B₈MgO₁₃S₂Ti (space group P1̄) | ML-DFT-r2SCAN | electronic permittivity: 3.15